Estimates for ideal, clean interfaces

crystal  method  remark  ideal work of separation (W_sep) [J/m^2]
tetragonal Sn(110)/tetragonal ZrH2(101) junction  surrogate r²SCAN+rVV10  -  1.54
cubic V3Sb(111)/trigonal SrZn2P2(0001) junction  surrogate r²SCAN+rVV10  this method failed a lab check: work of separation  2.9